Approximate values from a learned model for possibly hypothetical materials (not first-principles results).

ML-r2SCAN gives rhombohedral PdPb₂Se in R3̄m an electron-phonon resistivity at 300 K of 42 micro-ohm cm.

ML-r2SCAN predicts that a single silicon impurity atom in fcc Pd has a ΔH_sol (elemental solute reference) of -1.8 eV.

an ML model of a dielectric-dependent hybrid + spin-orbit coupling predicts that the junction between PbTiO₃ and CaHf₀.₅Ti₀.₅O₃ on PrScO₃(001) (remark: this method failed a lab check) has a valence band lineup (PbTiO₃ measured from CaHf₀.₅Ti₀.₅O₃) of 1.3 eV.

ML-r2SCAN gives triclinic CaSiO₃ in P1̄ a clamped-ion dielectric permittivity ε(∞) of 2.8.